Estimated by a model fitted to DFT

At the estimated r2SCAN+rVV10 level, tetragonal Mo5Ge3 (110)/cubic PtAl (110) shows a work per unit area to separate the interface into two free surfaces of 3.8 J m-2.
According to estimated r2SCAN+rVV10, CsCl-type YAg (110)/AlB2-type ThNi2 (10-11) has a work per unit area to separate the interface into two free surfaces of 2.6 J m-2.